Predictions of a model fitted to DFT for materials that may not exist:

1. Ag0.5K0.5TaO3/BaZrO3 interface, pseudomorphic on PbZr0.75Sn0.25O3(001): an ML model of a dielectric-dependent hybrid+SOC (remark: this method failed a lab check) hole barrier from the first layer into the second 0.5 eV
2. amorphous Sc0.9B0.1O1.5 on GaN: ML-r2SCAN with hybrid band edges (remark: a learned potential made the glass; this method failed a lab check) electron barrier 1.9 eV
3. orthorhombic Ca2Sn, v_Ca defect: ML-r2SCAN with HSE06 band edges (remark: further charges may be stable) transition level above valence band (0/-1) 0.0 eV
4. CoAl(110) on LiCl(001) (rock salt structure): ML-r2SCAN+rVV10 with HSE06 band edges electron barrier 4.1 eV
5. Cu3SiSnGe6N2O16 (space group P-1): ML-HSE06 electronic permittivity 3.2
6. ordered Cs0.5Rb0.5I (space group P21/c): ML-r2SCAN static permittivity 5.7
7. K2UCeTe4 (space group P2/m): ML-HSE06 predicted band gap 1.5 eV
8. NaFe(SeO4)2 (space group C2/m), 300 K: ML-r2SCAN+U isotopically pure lattice thermal conductivity 1.8 W/(m K)
9. FeCrF5 (space group P-1): ML-HSE06 electronic permittivity 2.4
10. Cs3Mg2H7 (space group I4/mmm): ML-r2SCAN mean electron mass 0.5 electron masses
11. Be2FeTaO6 (space group P21/m): ML-r2SCAN shear modulus 107 GPa
12. GaN(10-10) contacted by V3Pt: ML-r2SCAN with HSE06 band edges (remark: this method failed a lab check) electron barrier 0.8 eV
13. ordered K0.5Na0.5GaBr4 (space group C2/c): ML-r2SCAN+rVV10 hole mass 6 m_e
14. amorphous Si52Al43Sr5 oxide: ML-r2SCAN (remark: a learned potential made the glass) predicted gap with tail states 4.5 eV
15. Fm-3m KH(100) on Immm RbO(011): ML-r2SCAN+rVV10 with HSE06 band edges valence offset (film less substrate) -1.3 eV
16. Li2Sb2TeWO12 (space group P-31c): ML-r2SCAN mean electron mass 0.8 electron masses
17. Ni2Mo2W(114) surface (space group I4/mmm): ML-r2SCAN work function 4.5 eV
18. amorphous germanium-silicon-tellurium-selenium (31 at.% Ge, 15 at.% Si, 14 at.% Te and 40 at.% Se): ML-HSE06 (remark: a learned potential made the glass) predicted gap without tail states 1.9 eV
19. B2RuCl6 (space group C2/m): ML-r2SCAN and PBEsol+U electronic permittivity 3.6
20. Ag4ZrTe4 (space group I-42m): ML-r2SCAN+rVV10 hole mass 0.9 m_e
21. Na3AcAs2 (space group C2): ML-r2SCAN and r2SCAN+rVV10 electronic permittivity 8
22. ordered Li2Zn0.25Cd0.75F4 (space group Cm), v_F defect: ML-DD-RSH-CAM (remark: further charges may be stable) transition level above valence band (0/-1) 8.6 eV
23. Ag0.5K0.5TaO3/YGaO3 interface, pseudomorphic on NaSbO3(001): an ML model of a dielectric-dependent hybrid+SOC (remark: this method failed a lab check) hole barrier from the first layer into the second 0.6 eV
24. La2SiO5 (space group P21/c): ML-r2SCAN (remark: without LO-TO splitting) top optical phonon 981 cm⁻¹
25. Tl2InTaS5 (space group Pnma): ML-r2SCAN electronic permittivity by r2SCAN 8
26. BaPdGe2 (space group R-3m), neutral v_Pd defect, Pd-rich: ML-r2SCAN defect formation energy 1.8 eV
27. Na3Mn2USe6 (space group P-421c): ML-r2SCAN predicted band gap 0.6 eV
28. amorphous Al39.1Mg3.4O48.3N9.2: ML-r2SCAN+rVV10 (remark: a learned potential made the glass) formation energy -2.9 eV/atom
29. stack of two MoCoTeO6 monolayers: ML-r2SCAN+rVV10 (remark: this method failed a lab check) work of separation 0.54 J/m²
30. Li4TaN3 (space group Ibca): ML-r2SCAN shear modulus 65 GPa
31. C2H14N2O16P4Sc2 (space group P2/c), C_H defect: ML-r2SCAN with HSE06 band edges (remark: further charges may be stable) transition level above valence band (0/-1) 4.6 eV
32. UAu4As2 (space group Cmmm): ML-r2SCAN predicted band gap 0.0 eV